Machine-learning estimates, not calculations

| Crystal | Space group | System | Functional | Remark | Result |
|---|---|---|---|---|---|
| bulk 2H-WSe$_2$ | - | vanadium diffusing interstitially, q = +2 | ML-HSE06 | - | migration barrier 1.45 eV |
| HfSiO4 | I41/amd | In on Hf's site next to N on O's site | ML-estimated HSE06 | shallow levels aren't counted | transition level ε(2-/-) measured from the VBM 3.19 eV |
| hexagonal La$_2$O$_3$ | - | diffusion of the $\mathrm{Nb_{La}}$-$\mathrm{V_{La}}$ complex, q = -1 | estimated r2SCAN | - | migration barrier 2.12 eV |
| θ-Al2O3 | C2/m | Si on Al's site next to interstitial Cl | estimated HSE06 | shallow levels aren't counted | transition level ε(2-/0) measured from the VBM 6.44 eV |
| GaAs | - | complex of O incorporated on the As sublattice and the Li interstitial | surrogate HSE06 | shallow levels aren't counted | transition level ε(0/2+) measured from the VBM 0.46 eV |
| HfO2 | Pca21 | Be on Hf's site next to interstitial Fe | ML-estimated HSE06 | - | binding energy (positive means attraction) for ($\mathrm{Be_{Hf}}$-$\mathrm{Fe_{i}}$)$^{3+}$ from $\mathrm{Be_{Hf}}^{0}$ + $\mathrm{Fe_{i}}^{3+}$ 2.45 eV |
| monoclinic ordered Hf$_{0.5}$Zr$_{0.5}$O$_2$ | Pc | complex of Be incorporated on the Zr sublattice and Ca incorporated on the Hf sublattice, an ordered alloy | ML-predicted HSE06 | - | binding energy (positive means attraction) for neutral pair from neutral constituents 1.76 eV |
| α-quartz SiO$_2$ | - | complex of Ge incorporated on the Si sublattice and P incorporated on the Si sublattice | estimated HSE06 | - | binding energy (positive means attraction) for ($\mathrm{Ge_{Si}}$-$\mathrm{P_{Si}}$)$^{+}$ from $\mathrm{Ge_{Si}}^{0}$ + $\mathrm{P_{Si}}^{+}$ 0.09 eV |